Machine-learned estimates follow: all values approximate what the named method would give, and none is a calculation or measurement. Some random noise has been added.

Based on ML-hybrid DFT (HSE06), the E<sub>b</sub> (energy cost of separating the pair) for neutral defects for Cd<sub>Sn</sub>–Sr<sub>Sn</sub> in α-tin monoxide (No. 129) is estimated at 0.2 eV.
In this work, the binding energy (positive if they attract) (between neutral defects) for a defect pair of a vacancy on the Sc sublattice and the Au interstitial in cubic scandium sesquioxide at the ML-hybrid DFT (HSE06) level is about 6.3 eV.
Note on B at an interstitial site at the junction of Ir2Si and SiGe(110) (remark: an idealized interface): dopant segregation energy (positive if the dopant prefers the semiconductor interior to every interface site) with ML-DFT (r2SCAN) is about -1.90 eV.
The value we adopt for the ML-hybrid DFT (HSE06) capture energy (drop in energy on adding one neutral interstitial to the neutral cluster) of the complex formed when an extra Ru atom between lattice sites joins a vacancy whose nearest neighbours include three N in diamond cubic Si (#227) is 2.2 eV.
With exchange and correlation described by ML-DFT (r2SCAN), the segregation energy for interstitial Pd at the Si(111) face beneath a layer of Fe3Si (remark: an idealized interface) is about -2.1 eV.
In ML-hybrid DFT (HSE06), the binding energy (isolated defects minus complex) for neutral defects associated with the C-Ru pair (C_S–Ru_W) in tungstenite (WS2) (P63/mmc) is about 1.1 eV.
The table lists the ML-r²SCAN+rVV10 relaxed separation work (lower of the values for leaving the impurity on the film or on the substrate) for a film of Ag(001) on HfSi(111) with 2.1e14 S atoms per square centimetre at the interface (remark: this method has passed no lab check, and failed one on pairs that react) as about 1.6 J/m².
ML-hybrid DFT (HSE06) | the tantalum-hafnium pair (Ta(Ge)–Hf(i)) in Ge | binding energy (neutral defects, positive means attraction) | 1.5 eV
